Crystal & Method & Remark & Electron barrier [eV] \\
\hline
ZrNi/diamond (111) contact & ML-r2SCAN with HSE06 band edges & this method failed a lab check & 4.10 \\